ML estimates for possibly hypothetical materials (not first-principles results):

At the ML-r2SCAN+rVV10 level, a-Si₀.₄₉Te₀.₅₁ (remark: a learned potential made the glass) shows a tensile modulus of 27.5 GPa. At the ML-r2SCAN level, Ni₀.₅₂Mo₀.₂₅B₀.₂₃ amorphous alloy (remark: a learned potential made the glass; the modulus is about 15% above a fully relaxed glass's) shows a tensile modulus of 174 GPa. According to ML-r2SCAN+rVV10, a-La₀.₅₁Al₀.₁₁S₀.₃₈ (remark: a learned potential made the glass) has a tensile modulus of 53 GPa. According to ML-r2SCAN+rVV10, amorphous 63.8SiO2·23.4TiO2·6.4Ta2O5·6.4SrO (remark: a learned potential made the glass) has a tensile modulus of 68 GPa.